Sr$_{6}$FeRh (No. 65) was studied in ML-DFT-r2SCAN, where its Curie Weiss temperature equals 142 K.
Ta$_{16}$Co$_{4}$Pd$_{9}$Pt$_{3}$ (No. 216) was studied in ML-DFT-r2SCAN, where its largest spin moment within a sphere equals 1.46 μB.
Hg(NH2)Br (Pmma) (at 300 K) was studied in ML-r2SCAN+rVV10, where its lattice thermal conductivity in 100 nm grains equals 1.32 W/(m K).
A zinc self-interstitial in ZnS (No. 216) was studied in ML-DFT-HSE06 (remark: further charges may be stable), where its transition level below conduction band (+1/0) equals 0.76 eV.
Mn$_{4}$SiSb$_{2}$ (No. 140) was studied in ML-DFT-r2SCAN, where its wavelength (dip in reflectance) equals 434 nm.
Within ML-r2SCAN shifted to the HSE06 gap + spin-orbit coupling, K$_{2}$MnAsPS$_{7}$ (No. 2) is found to have a refractive index at 589 nm of 2.38.
Within ML-r2SCAN with HSE06 band edges, the hydrogen interstitial in In$_{7}$BiPtO$_{8}$ (No. 216) (remark: further charges may be stable) is found to have a transition level below conduction band (+1/0) of 0.00 eV.
Ba$_{6}$GaAuN$_{6}$ (No. 160) was studied in ML-r2SCAN shifted to the HSE06 gap + spin-orbit coupling, where its refractive index at long wavelengths equals 2.62.